Task: estimate the ML-r2SCAN+rVV10 with HSE06 band edges result for 1L ZrSe2 on a Re(10-10) electrode (remark: this method failed a lab check).
Answer: electron barrier 0.43 eV